Predictions of a model fitted to DFT for real and hypothetical materials.

LiHoTiGeO6 (Cm) by ML-DD-r2SCANH with spin-orbit coupling (remark: 4f levels left out) => lowest direct band-to-band transition energy minus band gap in DD-r2SCANH 0.111 eV
ScGa3N4 (P-43m) by ML-DD-r2SCANH with spin-orbit coupling => lowest direct band-to-band transition energy minus band gap in DD-r2SCANH 0.008 eV
palladium dioxide (Pca21) by ML-DD-r2SCANH with spin-orbit coupling => lowest direct band-to-band transition energy minus band gap in DD-r2SCANH 0.134 eV
Ga2Si2O7 (P21/c) by ML-DD-r2SCANH with spin-orbit coupling => lowest direct band-to-band transition energy minus band gap in DD-r2SCANH 0.024 eV
Zn7Cd5O12 (P-3m1) by ML-DD-r2SCANH with spin-orbit coupling => lowest direct band-to-band transition energy minus band gap in DD-r2SCANH 0.001 eV
Fr2TcO3F3 (P63mc) by ML-DD-r2SCANH with spin-orbit coupling => lowest direct band-to-band transition energy minus band gap in DD-r2SCANH 0.005 eV
ordered Rb1.5Li0.5PuSe3 (C2/m) by ML-DD-r2SCANH with spin-orbit coupling => lowest direct band-to-band transition energy minus band gap in DD-r2SCANH 0.076 eV
Na2Ti7O16 (I-4m2) by ML-DD-r2SCANH with spin-orbit coupling => lowest direct band-to-band transition energy minus band gap in DD-r2SCANH 0.045 eV
calcium sulphate (P2/c) by ML-DD-r2SCANH with spin-orbit coupling => lowest direct band-to-band transition energy minus band gap in DD-r2SCANH 0.037 eV
LiPa2TaO8 (P-42m) by ML-DD-r2SCANH with spin-orbit coupling => lowest direct band-to-band transition energy minus band gap in DD-r2SCANH 0.034 eV
CsNbS2 (P63/mmc) by ML-DD-r2SCANH with spin-orbit coupling => lowest direct band-to-band transition energy minus band gap in DD-r2SCANH 0.252 eV
LaCuTeS (P21/c) by ML-DD-r2SCANH with spin-orbit coupling => lowest direct band-to-band transition energy minus band gap in DD-r2SCANH 0.006 eV